| Crystal | Symmetry | Functional | Estimated energy gap [eV] |
|---|---|---|---|
| NpTl3Bi6Pb2Au | P1 | ML-hybrid DFT (HSE06) | 0.00 |
| Li3TcP3O9N | P1 | ML-hybrid DFT (HSE06) | 2.88 |
| KRbNa₄AlInCl₁₂ | Fm3̄m | ML-hybrid DFT (HSE06) | 4.96 |
| Ba₂PdC₄ (barium palladium carbide) | I4/mmm | ML-hybrid DFT (HSE06) | 1.29 |